Estimates for ideal, clean interfaces

{"compound": "TaSb2 (10-1)/Sc2C (0001) stack", "method": "ML-predicted r²SCAN+rVV10", "W_sep [J/m²]": 2.3}
{"compound": "LiO (0001)/Si2N2O (100) stack", "method": "ML-predicted r²SCAN+rVV10", "W_sep [J/m²]": 1.1}
{"compound": "P-6m2 NbN(10-12) on P6/mmm NbAu2(11-20)", "method": "ML-predicted r²SCAN+rVV10", "W_sep [J/m²]": 3.8}
{"compound": "PaIr3 (110)/Cu (110) stack", "method": "ML-predicted r²SCAN+rVV10", "W_sep [J/m²]": 3.8}
{"compound": "C2/m TaSb2(20-1) on P4/mmm MnPd(001)", "method": "ML-predicted r²SCAN+rVV10", "W_sep [J/m²]": 2.6}
{"compound": "P-1 HfZrO4(110) [baddeleyite (110)] on P4/nmm BaHI(001)", "method": "ML-predicted r²SCAN+rVV10", "W_sep [J/m²]": 0.3}
{"compound": "Pd5B2 (100)/Ge2ON2 (100) stack", "method": "ML-predicted r²SCAN+rVV10", "remark": "this method failed a lab check: work of separation", "W_sep [J/m²]": 3}
{"compound": "FeRh (110)/CuGaS2 (110) stack", "method": "ML-predicted r²SCAN+rVV10", "remark": "this method failed a lab check: work of separation", "W_sep [J/m²]": 2}